Surrogate-model predictions

{"formula": "bixbyite Sc2O3", "case": "Lu on the Sc sublattice and the In_Sc substitutional defect side by side", "xc": "estimated HSE06", "remark": "shallow levels aren't counted", "E(0/-2) − E_VBM [eV]": 5.4}